La₆₅Ti₂₁Mg₁₄ amorphous alloy (at.%) by ML-r²SCAN (remark: a learned potential made the glass; the modulus is about 15% above a fully relaxed glass's) → Young's modulus 30.7 GPa
amorphous Ge49Zr39La12 oxide by ML-r2SCAN+rVV10 (remark: a learned potential made the glass) → Young's modulus 92 GPa
a-(SiO₂)₀.₄₁(HfO₂)₀.₃(SnO₂)₀.₂₉ by ML-r2SCAN+rVV10 (remark: a learned potential made the glass) → Young's modulus 94 GPa
a-Si₀.₆₃W₀.₂₁Al₀.₁₆O₁.₇₁₂N₀.₂₇₉ by ML-r2SCAN+rVV10 (remark: a learned potential made the glass) → Young's modulus 78 GPa